ML-r2SCAN+rVV10 with HSE06 band edges predicts that the CaPtO$_{3}$(110)/SiO$_{2}$(101) (I$\bar{4}$2d) heterojunction has a valence band step from SiO$_{2}$ to CaPtO$_{3}$ of 2.45 eV.
ML-DFT-r2SCAN predicts that a film of K on GaN(10$\bar{1}$0) has an interface energy of 1.45 J/m^2.
ML-r2SCAN+rVV10 with HSE06 band edges predicts that Sn(100)/MoSSe monolayer (Se side down) (remark: this method failed a lab check) has a Schottky barrier to the conduction band of 0.84 eV.
ML-r2SCAN+rVV10 predicts that a Ga(010)/HfN(110) (rock salt structure) stack (remark: this method failed a lab check) has an interfacial cleavage energy of 2.68 J/m^2.
ML-DFT-r2SCAN predicts that the (041) face of Fe3 Ge3 Li2 Na1 O12 (space group Cmcm) has an E$_{surf}$ of 1.03 J/m^2.
ML-r2SCAN+rVV10 predicts that Fr1 Hg1 Li1 S2 (space group Cmme) has a predicted band gap E$_{g}$ of 2.76 eV.
ML-DFT-r2SCAN gives Rb$_{3}$OsCa$_{4}$(CaCl)$_{2}$·3H$_{2}$O (space group C2/c) a static ε$_{r}$ of 10.6.
ML-r2SCAN with HSE06 band edges predicts that a film of Ti$_{2}$Ga$_{3}$ on AlGaN$_{2}$(0001) (remark: this method failed a lab check) has a Schottky barrier to the conduction band of 1.22 eV.